Estimates, from a fitted model

Columns: ML-estimated stiffness coefficient C44 [gigapascals]; ML-estimated Young's modulus E [GPa]; ML-estimated total thermal conductivity [W/(m K)]
Zr6Al5 = 71 176 17.4
PdCuF6 = 28.8 53 2.73
NdZr4 = 29.6 77 12.1
Ti0.8Si0.2O2 = 63 196 3.65
Nd7Mg3AgGe7 = 49.6 111 5.8
Al0.736Ga0.064Co6.32W0.88 = 156 264 19.3
MnFe1.2GeRu0.8 = 119 223 8.1
TmTc2 [P63/mmc] = 47.0 124 15.1
Sr(HO)2 [No. 164] = 11.8 48.1 8.5
Y5Sn2.94Pb0.06 = 44.5 109 1.73
Sm0.8Y0.2 = 21.9 50 8.0
Be0.9Zn0.1O = 114 305 21.7
BaH2S2 [No. 164] = 10.7 25.3 2.63
CoNiF5 = 39.7 92 3.81
CrSi2B = 158 335 26.1
PIF12 = 5.5 16.2 0.96
Nb0.3Mo0.7 [No. 229] = 81 262 118
Mo3PbO7 = 55 158 3.14
GaO (gallium(II) oxide) = 33.7 102 20.1
Pb0.92Cd0.08Te = 14.4 59 1.37
Ge2Pd = 28.3 99 24.6
Dy2Mg17 = 26.5 61 31.8
SmNi2Te2C = 30.3 87 4.78
CeEu3SbO8 = 63 174 2.60